| compound | space group | theory | electrical resistivity at 300 K [uOhm cm] |
|---|---|---|---|
| La3Th2Ni6Ge12 | I4/mmm | ML-r2SCAN | 55 |
| LiGa4Te5Pt3 | P-62m | ML-r2SCAN | 63 |